Properties predicted by machine learning for known or invented materials (not calculations).

Calculations on a neutral oxygen vacancy in Ag2VTaTe2O12 in R3 (oxygen chemical potential at its upper limit) with ML-r2SCAN+U+rVV10 yield a formation enthalpy of 1.6 eV.